| compound | symmetry | functional | N(EF) [per eV per atom] |
|---|---|---|---|
| MnRu2MoO8 | Cmmm | ML-r²SCAN+U | 0.234 |
| Sc3MgIr8 | R3m | ML-r²SCAN | 0.75 |
| BaCuGa2Al | I-4m2 | ML-r²SCAN | 0.399 |
| PrPd2Si2 | I4/mmm | ML-r²SCAN | 0.445 |
| Ti2Cu2Pd | I4/mmm | ML-r²SCAN | 0.504 |
| Pb9C2O4 | P-3c1 | ML-r²SCAN | 0.167 |
| Pt6MgSn | Fm-3m | ML-r²SCAN | 0.74 |
| YCu3Al9 | C2/m | ML-r²SCAN | 0.332 |
| La2Pd9Al16 | Immm | ML-r²SCAN | 0.276 |
| V6Ag2C | P-62m | ML-r²SCAN | 0.72 |
| ScMg5 | Amm2 | ML-r²SCAN | 0.568 |
| ytterbium dodecaboride | Fm-3m | ML-r²SCAN | 0.207 |
| Ca6Rh2Si | P-62m | ML-r²SCAN | 0.454 |
| Ba4Nb4Fe11Cu4O | R-3m | ML-r²SCAN | 0.620 |
| YCuSb4Au6 | R-3m | ML-r²SCAN | 0.378 |
| InHfSe | C2/m | ML-r²SCAN+rVV10 | 0.398 |
| Er2EuS4 | C2/m | ML-r²SCAN | 0.130 |
| Sr2Ni7Si | P-4m2 | ML-r²SCAN | 0.74 |
| YOsSi3 | I4mm | ML-r²SCAN | 0.340 |
| Mo4W2Sn3C3 | C2/c | ML-r²SCAN | 0.587 |
| In4Ga2AgIr3 | P6/mmm | ML-r²SCAN | 0.369 |
| VRhIr2 | Cmcm | ML-r²SCAN | 0.411 |
| Ca6Au2N | Fmmm | ML-r²SCAN+rVV10 | 0.536 |
| SrRuCu2Ga4 | R-3m | ML-r²SCAN | 0.384 |